Machine-learning estimates, not calculations

With estimated DFT-HSE06, we obtain for the Cr–Ni complex (Cr_i–Ni_i) in monoclinic HfO2 (space group P21/c) an E_bind for (Cr_i-Ni_i)^{4+} from Cr_i^{2+} + Ni_i^{2+} (positive means attraction) of -0.55 eV.
With ML-predicted DFT-HSE06, we obtain for the Nb–O complex (Nb_Si–O_i) in α-quartz SiO2 an E_bind for neutral defects (positive means attraction) of 2.94 eV.
Calculations on the Cd–Co complex (Cd_C–Co_i) in 4H-SiC with surrogate DFT-HSE06 yield an E_bind for neutral defects (positive means attraction) of 2.92 eV.
Calculations on the Cu–Hf complex (Cu_Ga–Hf_Ga) in GaN with ML-estimated DFT-HSE06 yield an E_bind for neutral defects (positive means attraction) of 3.12 eV.
With ML-predicted DFT-HSE06, we obtain for the Fe–Zn complex (Fe_Cd–Zn_Cd) in CdTe an E_bind for neutral defects (positive means attraction) of 0.05 eV.
Calculations on Zr on Sn's site next to interstitial Cu in rutile SnO2 (space group P42/mnm) with surrogate DFT-HSE06 yield an E_bind for neutral defects (positive means attraction) of 0.31 eV.
With ML-estimated DFT-HSE06, we obtain for the Sc–vacancy complex (Sc_Si–V_Si) in ZrSiO4 (space group I41/amd) an E_bind for neutral defects (positive means attraction) of 1.28 eV.
Calculations on the Cl–Nb complex (Cl_O–Nb_Zr) in monoclinic ZrO2 (space group P21/c) with ML-estimated DFT-HSE06 yield an E_bind for neutral defects (positive means attraction) of 1.07 eV.